Surrogate-model predictions

[ML-predicted DFT-r2SCAN] HfO2 [P21/c], Al migration by the interstitial mechanism, monoclinic, charge +1: migration barrier = 2.61 eV